{"compound": "tetragonal YPO4(100)/tetragonal CuGaS2(110)", "method": "ML-r2SCAN+rVV10 with HSE06 band edges", "valence band offset of YPO4 with respect to CuGaS2 [eV]": -3.4}
{"compound": "MoSnAu2S6", "space_group": "Pm, monoclinic", "method": "ML-r2SCAN+rVV10", "formation energy per atom [eV per atom]": -0.4}
{"compound": "Im-3m Nb(110) on F-43m ScPtSb(110)", "method": "ML-r2SCAN+rVV10", "remark": "this method failed a lab check", "work of separation [J/m2]": 3.0}
{"compound": "Be2SSe", "space_group": "P-4m2", "system": "(116) surface, from the bulk band edges", "method": "ML-r²SCAN", "ionization potential [eV]": 6.3}